Machine-learning estimates, not calculations

surrogate r²SCAN+rVV10 gives tetragonal NbAs(001)/hexagonal Nb2GaC(0001) a W_sep of 4.57 J/m2.
surrogate r²SCAN+rVV10 predicts that Pm-3m TmAu(111) on Fm-3m TiN(100) has a W_sep of 1.67 J/m2.
surrogate r²SCAN+rVV10 gives tetragonal NiSi3P4(100)/orthorhombic GeAsSe(001) a W_sep of 0.23 J/m2.
surrogate r²SCAN+rVV10 gives tetragonal Co2B(101)/fcc Au(110) a W_sep of 2.9 J/m2.
surrogate r²SCAN+rVV10 gives orthorhombic CaAg(111)/hexagonal TiB2(10-12) a W_sep of 2.38 J/m2.
surrogate r²SCAN+rVV10 gives an AgMg(110) coating on β-NaFeO2-type LiGaO2(100) (remark: this method failed a lab check: a work of adhesion's change between two substrates) a W_sep of 1.73 J/m2.
surrogate r²SCAN+rVV10 gives hexagonal LaGa2(0001)/tetragonal TiAl(001) a W_sep of 3.66 J/m2.
surrogate r²SCAN+rVV10 predicts that cubic InP(110)/orthorhombic ScAlN2(110) [wurtzite (10-10)] has a W_sep of 1.18 J/m2.